Values estimated by a neural network for known or invented materials (not simulated directly):

When NaFe(TeO4)2 [C2/m] is calculated with ML-HSE06, the ε<sub>∞</sub> is 3.50.
When the interface of LaAl<sub>0.75</sub>Sc<sub>0.25</sub>O<sub>3</sub> with LaScO<sub>3</sub>, pseudomorphic on LaScO<sub>3</sub>(001) is calculated with an ML model of a dielectric-dependent hybrid+SOC (remark: this method failed a lab check), the band offset VBM(LaAl<sub>0.75</sub>Sc<sub>0.25</sub>O<sub>3</sub>) − VBM(LaScO<sub>3</sub>) is 0.08 eV.
When SiNF<sub>7</sub> [R3m] is calculated with ML-r²SCAN (remark: without LO-TO splitting), the maximum zone-center phonon frequency (no LO-TO splitting) is 1399 cm^-1.
When amorphous Ti51Fe39Al6Ga4 oxide is calculated with ML-r²SCAN+rVV10 (remark: a learned potential made the glass), the formation energy relative to the pure elements is -2.85 eV/atom.
When RhAsP [P2<sub>1</sub>/c] is calculated with ML-r²SCAN, the G-modulus is 107 GPa.
We ran ML-r²SCAN on amorphous cobalt-iron-boron-phosphorus (70 at.% Co, 7 at.% Fe, 20 at.% B and 3 at.% P) (remark: a learned potential made the glass) and found that its formation energy relative to the pure elements is -0.01 eV/atom.
When amorphous B46Si30Al24 oxide is calculated with ML-r²SCAN+rVV10 (remark: a learned potential made the glass), the mass density is 2.15 g/cm3.
When an orthorhombic Si<sub>2</sub>CN<sub>4</sub>(100)/orthorhombic Ca<sub>3</sub>SiO(100) heterostructure is calculated with ML-r²SCAN+rVV10 with HSE06 band edges, the band offset VBM(Si<sub>2</sub>CN<sub>4</sub>) − VBM(Ca<sub>3</sub>SiO) is -3.56 eV.
When K<sub>5</sub>Te<sub>14</sub>O<sub>28</sub> [P-6] is calculated with ML-r²SCAN, the G-modulus is 17.2 GPa.
When ZrCo4As2 [P42/mnm] is calculated with ML-r²SCAN, quasi-harmonic to first order, the average linear CTE at room temperature (r2SCAN) is 12.0 10⁻⁶/K.
We ran ML-r²SCAN on Pd and Sc on each other's sites in Hf<sub>6</sub>Sc<sub>5</sub>B<sub>6</sub>Pd<sub>20</sub>C<sub>8</sub> [R-3m] (charge: 0) and found that its E<sub>f</sub> (close antisite pair) is 2.11 eV.
We ran ML-r²SCAN+rVV10 on the perovskite GdScO<sub>3</sub>(001)/hexagonal LaSeF(0001) interface (remark: this method failed a lab check) and found that its ideal work of separation (W<sub>sep</sub>) is 1.40 J m⁻².
When the interface of BaTiO<sub>3</sub> with K<sub>0.5</sub>Ag<sub>0.5</sub>Ta<sub>0.5</sub>Sb<sub>0.5</sub>O<sub>3</sub>, pseudomorphic on SrTiO<sub>3</sub>(001) is calculated with an ML model of a dielectric-dependent hybrid+SOC (remark: this method failed a lab check), the band offset CBM(K<sub>0.5</sub>Ag<sub>0.5</sub>Ta<sub>0.5</sub>Sb<sub>0.5</sub>O<sub>3</sub>) − CBM(BaTiO<sub>3</sub>) is 1.13 eV.
We ran ML-HSE06 on NaUTe<sub>3</sub> [R3c] and found that its ε<sub>∞</sub> is 11.8.
We ran ML-r²SCAN on CaPdTeO6 [P-31c] (at 300 K) and found that its isotopically pure lattice thermal conductivity is 13.9 W/mK.
When melt-quenched amorphous Si<sub>24.2</sub>La<sub>10.6</sub>Sr<sub>3</sub>O<sub>51.6</sub>N<sub>10.6</sub> is calculated with ML-r²SCAN (remark: a learned potential made the glass), the predicted band gap including tail states is 3.61 eV.
When magnesium thioaluminate [P-43m] is calculated with ML-r²SCAN, the static ε<sub>r</sub> is 8.0.
When Ca7Sn2Te2Se2S7 [I-42d] is calculated with ML-r²SCAN+rVV10, the average lattice thermal conductivity κ<sub>L</sub> at room temperature without isotope scattering (Boltzmann transport equation, r2SCAN) is 1.00 W/mK.
When TaCuCo<sub>2</sub> [P4/mmm] is calculated with ML-r²SCAN, the G-modulus is 107 GPa.
We ran an ML model of a dielectric-dependent hybrid+SOC on the interface of SrTiO<sub>3</sub> with Ca<sub>0.5</sub>Pb<sub>0.5</sub>Sn<sub>0.25</sub>Ti<sub>0.75</sub>O<sub>3</sub>, pseudomorphic on K<sub>0.5</sub>Ag<sub>0.5</sub>NbO<sub>3</sub>(001) (remark: this method failed a lab check) and found that its band offset VBM(SrTiO<sub>3</sub>) − VBM(Ca<sub>0.5</sub>Pb<sub>0.5</sub>Sn<sub>0.25</sub>Ti<sub>0.75</sub>O<sub>3</sub>) is -0.89 eV.
When melt-quenched amorphous Ca<sub>20.3</sub>Si<sub>12.9</sub>Y<sub>8.3</sub>O<sub>58.5</sub> is calculated with ML-r²SCAN with HSE06's shift (remark: a learned potential made the glass; this method failed a lab check), the predicted E<sub>Tauc</sub> is 5.77 eV.
When tetragonal WO<sub>3</sub>(001) contacted by orthorhombic Co<sub>2</sub>Si(001) is calculated with ML-r²SCAN+rVV10 with HSE06 band edges (remark: this method failed a lab check), the Schottky barrier to the conduction band is -0.77 eV.
We ran ML-r²SCAN with HSE06 band edges on an As<sub>Se</sub> center in BiRhSe [P2<sub>1</sub>3] (Δμ at the growth limit of lowest defect ΔH<sub>f</sub>) (remark: further charges may be stable) and found that its formation energy ΔE<sub>f</sub> with the Fermi level at the center of the bandgap is 0.64 eV.
We ran ML-r²SCAN+D3 on melt-quenched amorphous scandium-arsenic-tellurium (10 at.% Sc, 9 at.% As and 81 at.% Te) (remark: a learned potential made the glass) and found that its predicted bandgap energy with band tails omitted is 0.97 eV.
We ran ML-HSE06 on a Cr<sub>Mg</sub> center in SrMg<sub>2</sub>As<sub>2</sub> [P-3m1] (remark: further charges may be stable) and found that its (0/-1) defect level above the top of the valence band is 1.11 eV.
We ran ML-r²SCAN on crystalline HfSc deposited on a-Al<sub>2</sub>O<sub>3</sub> (remark: a learned potential made the glass) and found that its unrelaxed interfacial separation energy per unit area is 4.49 J m⁻².
We ran ML-r²SCAN on melt-quenched amorphous Si<sub>27.4</sub>Al<sub>10.7</sub>Ca<sub>4.7</sub>O<sub>20.6</sub>N<sub>36.6</sub> (remark: a learned potential made the glass) and found that its static dielectric constant is 9.0.
When MnNi<sub>6</sub>Cu [P4/mmm] is calculated with ML-r²SCAN, the plasma energy ħω_p is 5.67 eV.
We ran ML-r²SCAN+rVV10 with HSE06 band edges on Pca21 HfO2(100) on F-43m BAs(110) and found that its band offset VBM(HfO<sub>2</sub>) − VBM(BAs) is -4.28 eV.
When In on Cd's site in CdZn3Se4 [P-43m] is calculated with ML-HSE06 (remark: further charges may be stable), the (+1/0) defect level above the top of the valence band is 2.12 eV.
We ran ML-r²SCAN on the (101) surface of SiMoN [P4/mbm] and found that its surface formation energy is 1.34 J m⁻².
When a dilute Mg solute in lanthanum [P6<sub>3</sub>/mmc] is calculated with ML-r²SCAN, the solution energy relative to the elemental solute is -0.10 eV.